ML-r²SCAN predicts that neutral Va$_{Cu}$ in monoclinic copper silver phosphide (Cu$_{2}$AgP$_{6}$) (space group No. 14) (Cu-rich conditions) has a defect formation energy of 1.0 eV. ML-RPBE gives the (321) face of tetragonal Pb$_{2}$Pd intermetallic (space group No. 140) an adsorption energy of CH3 by RPBE of 1.3 eV. ML-r²SCAN predicts that CaLa8Bi5Pt2 (space group P2/m) has a plasma frequency of 1.8 eV. ML-HSE06 + SOC predicts that the InAsP (31.25% P)/In$_{0.25}$Al$_{0.75}$As$_{0.75}$Sb$_{0.25}$ heterojunction, coherently strained to (110)-oriented GaSb (remark: this method failed a lab check) has a hole barrier from the first layer into the second of -0.1 eV. ML-r²SCAN+rVV10 gives neutral Va$_{Mn}$ in orthorhombic manganese zinc telluride (MnZn$_{2}$Te$_{3}$) (space group No. 17) (Mn-rich conditions) a defect formation energy of 2.5 eV. ML-r²SCAN gives Y3In2Ag2GePt5 (space group P4/mmm) a bulk modulus of 123 GPa. ML-r²SCAN predicts that orthorhombic potassium gold arsenide (K$_{2}$AuAs) (space group No. 63) has a shear modulus of 11 GPa. ML-r²SCAN+rVV10 with HSE06 band edges gives a cubic niobium-tin (100)/cubic scandium fluoride (110) Schottky contact (remark: this method failed a lab check) an electron barrier of 1.8 eV. ML-r²SCAN predicts that rhombohedral Y$_{5}$Mg$_{2}$Zn$_{2}$FeCu$_{2}$ (space group No. 166) has an estimated band gap of 0.0 eV. ML-r²SCAN+rVV10 gives amorphous silicon aluminum gallium oxide (Si$_{0.62}$Al$_{0.19}$Ga$_{0.19}$O$_{1.81}$) (remark: a learned potential made the glass) a density of 2.7 g/cm³. ML-r²SCAN gives a neutral Ni vacancy in YNi (space group Pnma) (Ni-rich) a defect formation energy of 1.0 eV. ML-GGA-PBEsol gives orthorhombic hafnium tantalum silicide (HfTaSi) (space group No. 62) a bulk modulus of 182 GPa. ML-r²SCAN gives rhombohedral Cu$_{5}$GaSi$_{2}$Se$_{8}$ (space group No. 160) a mean lattice thermal conductivity with one isotope of each element at 300 K by the Boltzmann equation in r2SCAN of 4 W/(m K). ML-r²SCAN predicts that the (101) face of orthorhombic lead tantalum oxide (PbTa$_{2}$O$_{6}$) (space group No. 60) has an ionization energy of 6.1 eV. ML-r²SCAN predicts that AlGaAs$_{2}$ (110) with a Pd$_{5}$In$_{3}$ overlayer has an interface energy of 0.7 J/m². ML-r²SCAN+rVV10 with HSE06 band edges gives P42/mnm ZnF2(100) on R-3m KLuS2(10-11) a valence offset (film less substrate) of -3.9 eV. ML-r²SCAN+rVV10 predicts that B-terminated ditungsten boride (001) covered by lead (001) (remark: this method failed a lab check) has a work of separation of 1.4 J/m². ML-r²SCAN gives hexagonal Au$_{2}$Ga$_{3}$Pa intermetallic (space group No. 194) an energy of formation of -0.4 eV/atom. ML-r²SCAN predicts that TaCr2 on InAs(001) has an interface energy of 0.9 J/m². ML-r²SCAN predicts that α-Ga$_{2}$O$_{3}$ (0001) with an YZn$_{12}$ overlayer has an interface energy of -1.0 J/m². ML-r²SCANh predicts that orthorhombic RbSiTe$_{2}$ (space group No. 42) has a static permittivity of 7. ML-r²SCAN predicts that a dilute Se solute in Pt (space group P63/mmc) has a heat of solution from its element of 1.2 eV. an ML model of a dielectric-dependent hybrid + SOC predicts that the lead hafnate/silver niobate heterojunction, coherently strained to (001)-oriented BaTiO$_{3}$ (remark: this method failed a lab check) has a hole barrier from the first layer into the second of 0.0 eV. ML-GW (G0W0@r²SCAN) predicts that Sm3ScO6 (space group R-3) (remark: 4f levels left out) has an estimated band gap of 6.4 eV.